Neural-network predictions for real and hypothetical materials:

When amorphous Al81Hf14Si5 oxynitride with 34% N is calculated with ML-r2SCAN with HSE06's shift (remark: a learned potential made the glass; this method failed a lab check), the predicted Tauc optical gap is 4.46 eV.
We ran ML-RPBE on a (0001) slab of trigonal ThZr₂O₆ (P3̄1m) and found that its RPBE-calculated sulfur adsorption energy ΔE_S* is 1.44 eV.